This document contains no calculations or measurements, only machine-learned estimates of what each named method would give. Some random noise has been added.

For the binding energy (positive if they attract) (between neutral defects) of the Re(Si)-H(Si) associate in zinc blende Si0.5Ge0.5 (F-43m, alloy with ordered site occupancy), ML-predicted HSE06 yields about 0.8 eV.
Within ML-predicted HSE06, the binding energy (positive if they attract) (between neutral defects) for Ru on Si's site next to Sr on Si's site in diamond cubic Si (Fd-3m) comes to 2.0 eV.
The predicted E<sub>bind</sub> for neutral pair from neutral constituents (energy released on pairing) for Ag on Ge's site next to Ti on Ge's site in diamond-cubic Ge (Fd-3m), using ML-predicted HSE06, is about 0.9 eV.
If ML-predicted HSE06 is used for Si containing interstitial Cr attached to the vacancy-dopant cluster PV (remark: all defects neutral), the resulting binding energy of the added interstitial is 3.00 eV.
Method: ML-predicted HSE06; property: pairing energy for neutral defects (positive = bound); structure: the C-Hf pair (CSi–HfSi) in silicon-I; value: about 1.4 eV.
Result for one Cu atom in an interstitial position bound to the S3V cluster in diamond-cubic germanium (Fd-3m, no. 227) (remark: all defects neutral), ML-predicted HSE06 level, stepwise interstitial binding energy: 2.24 eV.
